formula  functional  electron barrier [eV]
V(110)/Sb2O3(100)  ML-r2SCAN+rVV10 with HSE06 band edges  1.00
Pd(111)/SnO2-terminated BaSnO3(001)  ML-r2SCAN+rVV10 with HSE06 band edges  0.60
Ga(010)/Li2O(111)  ML-r2SCAN+rVV10 with HSE06 band edges  5.30
Fe(110)/CaF2(111)  ML-r2SCAN+rVV10 with HSE06 band edges  3.43
Os(0001)/anatase-type TiO2(101)  ML-r2SCAN+rVV10 with HSE06 band edges  0.32
K(110) on CaF2(110) (fluorite structure)  ML-r2SCAN+rVV10 with HSE06 band edges  2.00
TiAl(101)/ZrSiO4(101)  ML-r2SCAN+rVV10 with HSE06 band edges  2.05
Be(0001)/CaF2(111)  ML-r2SCAN+rVV10 with HSE06 band edges  3.96